# Estimates from a network trained on simulations for possibly hypothetical materials (not first-principles results)

Within ML-r2SCAN+rVV10, C2H8Cl2CoN4O2 (space group Iba2) is found to have a gap to the next-higher conduction band in the same spin channel of 0.01 eV.

Within ML-r2SCAN, BaAl2Ni (space group Cmcm) is found to have a Young's modulus (Y) of 82 GPa.

MgGaScO4 (space group Imma) was studied in ML-r2SCAN+U shifted to the HSE06 gap, where its refractive index along the c axis at 589 nm equals 1.90.

Zn6Cd12As3S8O4 (space group P-4m2) was studied in ML-r2SCAN+rVV10, where its average sound velocity equals 2.12 km/s.

CaPdO3 (space group P2_1/c) was studied in ML-r2SCAN+SOC, where its linear spin-splitting coefficient for holes equals 0.0000 eV Å.

Within ML-HSE06+D3, a neutral S vacancy in La2Ba3S6 (space group C2/m) is found to have a change in total supercell magnetisation on introducing a vacancy of 0.018 Bohr magnetons.

Within ML-r2SCAN, BaNiGa2 (space group R-3m) is found to have a V/N of 22.6 Å3/atom.

Sr(O2)Br (space group C2/m) was studied in ML-r2SCAN, where its energy separation to the next conduction band equals 3.42 eV.

Li2NaGeOF5 (space group C2/c) was studied in ML-r2SCAN, where its heat of formation with spin-orbit effects included equals -2.81 eV atom⁻¹.

Within ML-r2SCAN+rVV10, a neutral Se vacancy in Ho4Te3Se3 (space group P2/m) (remark: 4f moments left out) is found to have a change in total supercell magnetisation on introducing a vacancy of 0.005 Bohr magnetons.

Within ML-r2SCAN, CaCuP (space group P-6m2) is found to have a vibrational free energy F_vib at T = 200 K of 17.0 meV atom⁻¹.

Within ML-r2SCAN+rVV10, LiIr2S4 (space group R3m) is found to have an ε2^inter(1 eV) of 6.4.